# Values estimated by a neural network for materials that may not exist (not simulated directly)

1. glassy Ti₀.₆₅Zr₀.₂₈Al₀.₀₇O₀.₂₀₇N₁.₁₇₂: ML-r²SCAN (remark: a learned potential made the glass) zero-frequency dielectric constant 31.8
2. Al₂Au₇Ru (114) surface (space group I4/mmm): ML-r²SCAN electron work function 4.91 eV